Estimated by a model fitted to DFT

* Si, manganese–oxygen defect pair (Mnᵢ–O_Si): surrogate HSE (remark: shallow levels aren't counted) transition level above valence band (0/-1) 1.1 eV
* α-Al2O3 in R-3c, La on Al's site next to interstitial Cu: ML-predicted HSE (remark: shallow levels aren't counted) transition level above valence band (+3/+2) 0.93 eV
* β-Si₃N₄ in P6₃/m, No. 176, yttrium–sodium defect pair (Y_Si–Na_Si): ML-estimated HSE binding energy (positive if they attract) (Na_Si(-1) + Y_Si(-1) → Na_Si–Y_Si(-2)) 0.44 eV
* YOF in R-3m, S migration by the interstitial mechanism, rhombohedral, charge 0: ML-r²SCAN migration barrier 1.09 eV
* GaN, diffusion of interstitial zirconium, +2 charge state: ML-predicted HSE migration barrier 1.77 eV
* ordered Hf₀.₅Zr₀.₅O₂ in Pc, No. 7, oxygen–beryllium defect pair (Oᵢ–Beᵢ), ordered alloy phase: ML-predicted HSE binding energy (positive if they attract) (Fermi level at the conduction band's bottom) 0.14 eV
* SiO₂ in P3₂21, No. 154, diffusion of interstitial carbon, α-quartz, +2 charge state: ML-estimated r²SCAN migration barrier 1.52 eV
* AlAs in F-43m, Br migration by the vacancy mechanism, zinc-blende, on As's site, paired with a vacancy of As, charge +1: ML-predicted r²SCAN migration barrier 2.59 eV
* zincblende Si₀.₅Ge₀.₅ in F4̄3m, No. 216, zinc–antimony defect pair (Zn_Si–Sb_Si), ordered alloy phase: ML-estimated HSE binding energy (positive if they attract) (Sb_Si(+1) + Zn_Si(-1) → Sb_Si–Zn_Si(0)) 0.34 eV
* baddeleyite-type HfO₂, vacancy–nitrogen defect pair (Va_O–N_O): ML-predicted HSE (remark: shallow levels aren't counted) transition level above valence band (0/-1) 4.38 eV
* GaAs, diffusion of interstitial silicon, +1 charge state: ML-predicted r²SCAN migration barrier 0.85 eV
* hafnon (HfSiO₄), sodium–aluminum defect pair (Na_Hf–Al_Si): ML-predicted HSE (remark: shallow levels aren't counted) transition level below conduction band (-2/-3) 5.19 eV
* InP, nickel–vacancy pair moving on the indium sublattice, -2 charge state: ML-estimated HSE migration barrier 1.99 eV
* ZnTe in F-43m, Nb migration by the vacancy mechanism, zinc-blende, on Zn's site, paired with a vacancy of Zn, charge -1: ML-estimated HSE migration barrier 1.59 eV
* 4H-SiC in P6₃mc, No. 186, scandium–scandium defect pair (Sc_Si–Sc_C): estimated HSE binding energy (positive if they attract) (Fermi level at the valence band's top) 1.9 eV
* cuprite Cu₂O, zirconium–strontium defect pair (Zr_Cu–Sr_Cu): ML-predicted HSE binding energy (positive if they attract) (Sr_Cu(+1) + Zr_Cu(+1) → Sr_Cu–Zr_Cu(+2)) -0.17 eV